Machine-learning estimates, not calculations

Formula  Symmetry  System  Functional  Remark  Result
zinc-blende boron nitride  -  Mg replacing B paired with a B vacancy defect (Mg$_\text{B}$–Vac$_\text{B}$)  ML-HSE06  -  binding energy for Mg$_\text{B}^{×}$ + Vac$_\text{B}^{•}$ ⇌ (Mg$_\text{B}$–Vac$_\text{B}$)$^{•}$ (positive = bound) 2.39 eV
ordered Hf$_{0.5}$Zr$_{0.5}$O$_2$  Pc, monoclinic  Cd replacing Hf paired with Si replacing Hf (Cd$_\text{Hf}$–Si$_\text{Hf}$), ordered alloy phase  surrogate HSE06  shallow levels aren't counted  (+1/0) level's depth below the conduction band minimum 4.75 eV
α-aluminium oxide  R-3c, rhombohedral  In replacing Al paired with Mo replacing Al (In$_\text{Al}$–Mo$_\text{Al}$)  ML-estimated HSE06  shallow levels aren't counted  (+3/+2) level relative to the valence band maximum 1.61 eV
3C-carborundum  -  Vac$_\text{C}$-mediated Zr$_\text{C}$ diffusion, q = +1  ML-predicted r²SCAN  -  migration barrier 5.4 eV
gallium(III) nitride (GaN)  -  S replacing N paired with a Ga vacancy defect (S$_\text{N}$–Vac$_\text{Ga}$)  estimated HSE06  shallow levels aren't counted  (0/-1) level relative to the valence band maximum 1.5 eV
monoclinic HfO2  P21/c  Lu on Hf's site next to O on Hf's site  estimated HSE06  -  binding energy for Lu$_\text{Hf}$′ + O$_\text{Hf}$′′ ⇌ (Lu$_\text{Hf}$–O$_\text{Hf}$)′′′ (positive = bound) 0.14 eV
monoclinic zirconium oxide  P2$_1$/c, monoclinic  Cl replacing O paired with W replacing Zr (Cl$_\text{O}$–W$_\text{Zr}$)  surrogate HSE06  -  binding energy for neutral defects (positive = bound) 0.87 eV
rhombohedral lanthanum aluminum oxide  -  K interstitial paired with a Ni interstitial (K$_\text{i}$–Ni$_\text{i}$)  estimated HSE06  -  binding energy for K$_\text{i}^{•}$ + Ni$_\text{i}^{•}$ ⇌ (K$_\text{i}$–Ni$_\text{i}$)$^{••}$ (positive = bound) -0.07 eV